Learned estimates of DFT results for known or invented materials (not first-principles results):

cubic ScPd₃(100)/tetragonal Ta₅Si₃(211) / ML-r²SCAN+rVV10 (remark: this method failed a lab check) / work of separation 4.2 J/m²
hexagonal cadmium selenide (CdSe) in P6₃mc, #186 / ML-r²SCAN and r²SCAN+rVV10 / electronic permittivity 6.4